Calculated results with some random noise added

| Crystal | System | Functional | Remark | Binding energy (positive if they attract) (between neutral defects) [eV] |
|---|---|---|---|---|
| corundum (Al2O3) | Cl_O substitution paired with a Si_Al substitution | approximate HSE06 | - | 3.19 |
| wurtzite GaN | As on N's site next to C on Ga's site | approximate HSE06 | As_N–C_Ga(+1) can rearrange into a lower defect; As_N–C_Ga can rearrange into a lower defect | 1.69 |